{"compound": "triclinic CsLaY2ZnPdO8", "space_group": "P-1, triclinic", "method": "ML-HSE06", "electronic permittivity": 4.2}
{"compound": "monoclinic La6Se3S3N2", "space_group": "P2_1/c, monoclinic", "method": "ML-r2SCAN and r2SCAN+rVV10", "electronic permittivity": 6.7}
{"compound": "trigonal Ca(OH)2", "space_group": "P-3m1, trigonal", "method": "ML-HSE06", "electronic permittivity": 2.5}
{"compound": "triclinic YIn17Al6O36", "space_group": "P1, triclinic", "method": "ML-r²SCAN", "electronic permittivity": 4.0}
{"compound": "trigonal Na2BaMg(PO4)2", "space_group": "P-3, trigonal", "method": "ML-r²SCAN", "electronic permittivity": 2.7}
{"compound": "monoclinic GaIr2N3", "space_group": "Cm, monoclinic", "method": "ML-r²SCAN", "electronic permittivity by r2SCAN": 16}
{"compound": "tetragonal BFeO3", "space_group": "P4mm, tetragonal", "method": "ML-HSE06", "electronic permittivity": 4.1}
{"compound": "cubic Ag3VTe4", "space_group": "P-43m, cubic", "method": "ML-r²SCAN", "electronic permittivity by r2SCAN": 8}
{"compound": "monoclinic BaSrGa4O8", "space_group": "C2, monoclinic", "method": "ML-HSE06", "electronic permittivity": 3.1}
{"compound": "trigonal CsAgPbF6", "space_group": "P312, trigonal", "method": "ML-HSE06", "electronic permittivity": 2.1}
{"compound": "Ti2TeS6", "space_group": "C2/m", "method": "ML-r2SCAN and r2SCAN+rVV10", "electronic permittivity": 15}
{"compound": "InSbF6", "space_group": "C2/m", "method": "ML-r²SCAN", "electronic permittivity by r2SCAN": 2.6}
{"compound": "Sc3NS3", "space_group": "Pnma", "method": "ML-HSE06", "electronic permittivity": 6.8}
{"compound": "cubic Ba5Zn2Se3S4", "space_group": "F-43m, cubic", "method": "ML-r2SCAN and r2SCAN+rVV10", "electronic permittivity": 5.1}
{"compound": "orthorhombic ZrSn7O16", "space_group": "Immm, orthorhombic", "method": "ML-HSE06", "electronic permittivity": 3.9}
{"compound": "RbYMn2F9", "space_group": "Cc", "method": "ML-HSE06", "electronic permittivity": 2.3}